Estimated by a model fitted to DFT

## P42/mnm MnO2(100) on I-43m Ca4Al6O13(100)
ML-predicted r²SCAN+rVV10 results
separation work: 1.1 J m⁻²

## ScB₂(10-11) (P6/mmm) on top of WS₂(0001) (P6₃/mmc)
ML-predicted r²SCAN+rVV10 results
remark: this method failed a lab check: work of separation
separation work: 0.75 J m⁻²

## YNiSb(110) (F-43m) on top of ZnSe(110) (F-43m)
ML-predicted r²SCAN+rVV10 results
separation work: 1.14 J m⁻²

## TmMg(100) (Pm-3m) on top of YRh₂(111) (Fd-3m)
ML-predicted r²SCAN+rVV10 results
separation work: 3.27 J m⁻²

## P63/m Nb3Se4(10-10) on I4/mmm Ba2ZrS4(001)
ML-predicted r²SCAN+rVV10 results
remark: this method failed a lab check: work of separation
separation work: 0.93 J m⁻²

## Ac(110) (Fm-3m) on top of MoSi₂(110) (I4/mmm)
ML-predicted r²SCAN+rVV10 results
separation work: 2.25 J m⁻²

## TbMg(111) (Pm-3m) on top of YScO₃(110) (Pnma)
ML-predicted r²SCAN+rVV10 results
remark: this method failed a lab check: work of separation
separation work: 2 J m⁻²

## Nb₃B₄(001) (Immm) on top of PrMg₂(111) (Fd-3m)
ML-predicted r²SCAN+rVV10 results
separation work: 2.91 J m⁻²

## Sc₅Ge₃(0001) (P6₃/mcm) on top of NiSb(10-10) (P6₃/mmc)
ML-predicted r²SCAN+rVV10 results
separation work: 2.29 J m⁻²

## Ca(110) (Fm-3m) on top of RuAl(100) (Pm-3m)
ML-predicted r²SCAN+rVV10 results
separation work: 3.09 J m⁻²

## Re(10-10) (P6₃/mmc) on top of YGe₃(001) (Cmcm)
ML-predicted r²SCAN+rVV10 results
separation work: 3.36 J m⁻²

## CuAu(001) (P4/mmm) on top of Cu₂SiS₃(010) (Cc)
ML-predicted r²SCAN+rVV10 results
remark: this method failed a lab check: work of separation
separation work: 1.85 J m⁻²